Approximate values: calculated results with some random noise added.

Result for the AlAsP (P content 93.75%)/AlAs heterojunction, strained to GaAs (001), approximate HSE06 + SOC level, valence-band offset (AlAs0.0625P0.9375 minus AlAs): about -0.34 eV.
What does approximate dielectric-dependent hybrid + SOC give for the valence-band offset (YScO3 minus K0.5Na0.5Ta0.25Nb0.75O3) of YScO3/K0.5Na0.5Ta0.25Nb0.75O3 on SrTiO3(001)? -0.23 eV.
Approximate dielectric-dependent hybrid + SOC valence-band offset (β-Ga2O3 minus β-Al1.25In0.5Ga0.25O3) for the β-Ga2O3/β-Al1.25In0.5Ga0.25O3 heterojunction, strained to β-Al0.5Ga1.5O3 (010) (remark: this method failed a lab check: barrier for holes): 0.08 eV.
With the approximate HSE06 + SOC functional, the valence-band offset (In0.125Ga0.875As0.9375Sb0.0625 minus GaAs) for In0.125Ga0.875As0.9375Sb0.0625/GaAs on GaAs(110) works out to -0.03 eV.
Result for the InGaN (In content 18.75%)/AlGaN (Al content 50%) heterojunction, strained to GaN (10−10) (remark: this method failed a lab check: barrier for holes), approximate HSE06 + SOC level, valence-band offset (In0.1875Ga0.8125N minus Al0.5Ga0.5N): about 0.5 eV.
For InAs/InP on InAs0.5625P0.4375(110), we find the approximate HSE06 + SOC valence-band offset (InAs minus InP) to be about 0.41 eV.
The table lists the approximate HSE06 + SOC valence-band offset (AlAs0.375P0.625 minus AlAs) for the AlAsP (P content 62.5%)/AlAs heterojunction, strained to GaAs (001) as about -0.2 eV.
The value we adopt for the approximate HSE06 + SOC valence-band offset (AlP minus AlAs0.5625P0.4375) of the AlP/AlAsP (P content 43.75%) heterojunction, strained to In0.125Ga0.875P (001) is -0.57 eV.
The valence-band offset (PbSnO3 minus SrZr0.75Hf0.25O3) for the PbSnO3/SrZr0.75Hf0.25O3 heterojunction, strained to SrHf0.75Ti0.25O3 (001), according to approximate dielectric-dependent hybrid + SOC, is 1.21 eV.
In this work, the valence-band offset (Y0.5Bi0.5Sc0.5In0.5O3 minus KNbO3) for the Y0.5Bi0.5Sc0.5In0.5O3/KNbO3 heterojunction, strained to Y0.5Bi0.5Sc0.5In0.5O3 (001) at the approximate dielectric-dependent hybrid + SOC level is 0.43 eV.
